Values estimated by a neural network for real and hypothetical materials (not first-principles results):

When Ti3Cu4Ni2Pt22Rh3 in Pmmm is calculated with ML-r2SCAN, the elastic constant (C12) is 203 GPa.

When CsKCuW₃Cl₁₂ in C2/c is calculated with ML-r2SCAN+rVV10, the elastic constant (C12) is 14 GPa.

When C₁₂H₃₃F₁₂N₆RbO₁₂Si₂ in P1̄ is calculated with ML-r2SCAN+rVV10, the elastic constant (C12) is 14 GPa.

We ran ML-r2SCAN+rVV10 on La3SiTe2 in Immm and found that its elastic constant (C12) is 19 GPa.

When Ba₂MgRh₄Sb₃ (barium magnesium rhodium antimonide) in P4̄m2 is calculated with ML-r2SCAN, the elastic constant (C12) is 57 GPa.

We ran ML-r2SCAN on Pr₂Co₂B₂C in C2/m and found that its elastic constant (C12) is 71 GPa.

When Ca₆MgTe₈ (calcium magnesium telluride) in Fm3̄m is calculated with ML-r2SCAN+rVV10, the elastic constant (C12) is 21 GPa.

When NiZn₂Si₅ (nickel zinc silicide) in Immm is calculated with ML-r2SCAN, the elastic constant (C12) is 75 GPa.

When Ti₃BiTe (titanium bismuth telluride) in P4/nmm is calculated with ML-r2SCAN, the elastic constant (C12) is 46 GPa.

When Ca4Zn7As2Au7 in P-4m2 is calculated with ML-r2SCAN, the elastic constant (C12) is 66 GPa.

When intermetallic Ca₂AgAu₅ in I4̄2m is calculated with ML-r2SCAN, the elastic constant (C12) is 73 GPa.

We ran ML-r2SCAN on TiZn3Cu8 in P21 and found that its elastic constant (C12) is 113 GPa.